Estimated by a model fitted to DFT

We ran ML-HSE06 on the C_i-Li_i complex in diamond-cubic Ge in Fd-3m and found that its reaction energy gain for C_i(0) + Li_i(+1) → C_i–Li_i(+1) is 0.65 eV.
When C on Te's site next to Na on Cd's site in zinc-blende CdTe is calculated with ML-predicted HSE06, the binding energy with pair and constituents neutral is 0.62 eV.
When Mg on the Ga sublattice and the Zr-on-Ga substitution on neighbouring sites in zinc-blende GaP is calculated with ML-predicted HSE06, the energy lowering upon pairing, Mg_Ga(-1) + Zr_Ga(0) → Mg_Ga–Zr_Ga(-1) is 0.1 eV.
We ran ML-estimated r2SCAN on interstitial zirconium diffusion in Si in Fd-3m (diamond-cubic, charge +1) and found that its activation energy for migration is 2.36 eV.
We ran ML-HSE06 on substitutional C on the O sublattice diffusing with a O vacancy in the +2 charge state in quartz-type GeO2 and found that its migration barrier is 2.91 eV.
When the Mn_Cu-C_i pair in cuprite Cu2O is calculated with ML-predicted HSE06, the binding energy for Mn_Cu(0) + C_i(-1) → Mn_Cu–C_i(-1) is 1.51 eV.
When a nearest-neighbor pair of an Y_Si substitution and a P_Si substitution in α-quartz SiO2 is calculated with ML-HSE06, the binding energy (Fermi level at mid-gap) is 1.63 eV.
We ran ML-estimated r2SCAN on Bi in interstitial configuration in charge state +1 in cubic BN and found that its migration barrier is 2.6 eV.
We ran surrogate HSE06 on P on S's site next to a vacancy of W in bulk 2H-WS2 (remark: shallow levels aren't counted) and found that its -2/-3 transition level relative to the CBM (downward) is 0.09 eV.
When the Be-on-B substitution in the first coordination shell of Hf on the B sublattice in cubic BAs in F-43m is calculated with estimated HSE06, the charge-conserving binding energy for Be_B(-1) + Hf_B(+1) → Be_B–Hf_B(0) is 0.51 eV.
When a complex of a nitrogen atom occupying a sulfur site and a zinc vacancy in zinc-blende ZnS in F-43m is calculated with ML-predicted HSE06 (remark: shallow levels aren't counted), the transition level above valence band (+1/0) is 0.56 eV.
We ran surrogate r2SCAN on the -1 state of Cl substituting As and migrating via a As vacancy in GaAs (zinc-blende) and found that its hopping barrier for long-range diffusion is 2.94 eV.
When interstitial Ni in charge state +2 in AlAs (zinc-blende) is calculated with surrogate r2SCAN, the rate-limiting migration barrier is 0.73 eV.
We ran ML-HSE06 on a nearest-neighbor pair of Y in place of one Al atom and Sc at an Al site in wurtzite AlN and found that its binding energy with pair and constituents neutral is -0.06 eV.
We ran ML-predicted HSE06 on a nearest-neighbor pair of N substituting for O and C on the Be site in wurtzite BeO and found that its binding energy in the neutral charge state is 4.72 eV.
When lanthanum substituting for indium paired with zinc replacing an indium atom in cubic In2O3 is calculated with surrogate HSE06, the binding energy (positive if they attract) (La_In(0) + Zn_In(0) → La_In–Zn_In(0)) is 0.43 eV.
When the first-neighbour pair formed by N substituting for O and the I-on-O substitution in hexagonal La2O3 is calculated with ML-HSE06 (remark: shallow levels aren't counted), the +4/+3 charge-state transition energy above the VBM is 1.64 eV.
When copper replacing a tin atom next to antimony at a tin site in cassiterite (SnO2) is calculated with estimated HSE06 (remark: shallow levels aren't counted), the E_C − ε(+1/0) is 2.29 eV.
When Ta at a Ga site next to an O interstitial in wurtzite GaN is calculated with ML-estimated HSE06 (remark: shallow levels aren't counted), the E_C − ε(+2/0) is 1.57 eV.
When a Be atom occupying a Si site paired with F at a Si site in 4H-SiC is calculated with ML-predicted HSE06, the binding energy of the pair in charge state -1 is 1.64 eV.
We ran ML-predicted HSE06 on an extra K atom between lattice sites and Sr on the Zr sublattice side by side in HfZrO4 in Pc (an ordered alloy) and found that its defect-pair binding energy for Sr_Zr(-2) + K_i(+1) → Sr_Zr–K_i(-1) is 0.53 eV.
We ran estimated HSE06 on Ag on Ga's site next to La on Ga's site in CuAu-type InGaAs2 (an ordered alloy) and found that its binding energy for E_F pinned at the conduction band's bottom is -0.02 eV.
When the Ag_Mo substitutional defect paired with an interstitial Ni atom at nearest-neighbour distance in 2H-MoS2 is calculated with ML-HSE06, the binding energy (positive if they attract) (Ag_Mo(-2) + Ni_i(0) → Ag_Mo–Ni_i(-2)) is 1.08 eV.
We ran ML-estimated HSE06 on the P_Si substitutional defect in the first coordination shell of Ta on the Si sublattice in beta-Si3N4 and found that its binding energy (positive if they attract) (Fermi level at the conduction band's bottom) is 0.14 eV.